Learned estimates of DFT results

Calculations on Zr2Rh deposited on Si(001), with segregated Ag with ML-r2SCAN yield an interface energy per unit area of -0.2 J/m2. With ML-r²SCAN with HSE06 band edges, we obtain for ErSi deposited on ZnO(000-1) (remark: this method failed a lab check; 4f levels left out) an n-type Schottky barrier of -0.1 eV.